Estimates, from a fitted model

For each compound: ML-estimated melting point T_m [K]; ML-estimated Debye temperature [kelvins]
PH5 is 124 231
Rb3TlBr6 is 667 112
Nd26Co8In9 is 1000 185
ErCo6Ga6 is 1426 409
Co2Sb is 1347 329
Sr3BeH3Cl5 is 1026 287
RbGa2I7 is 547 104
Sr0.9La0.1SnO3 is 2121 505
Br5Cs2La is 987 134
AgMnCrTe4 [No. 74] is 971 150
YW is 1980 219
KSrF3 is 1372 336
ScGa5Co is 1221 396
Ca3TmI3Cl6 is 991 165
Pr0.998Dy0.002 is 1190 151
Rb3Na3ScVO7 is 1219 349
KCl0.1Br0.9 is 965 174
Ca5O3 [P63/mcm] is 1705 392
Gd2Ti [No. 194] is 1399 209
TcW3 [No. 139] is 2878 367
Cs2HgPb3Br10 is 677 107
NbGa2 is 1576 390
LaClTeN2 is 1060 235
GaB12 is 1776 1043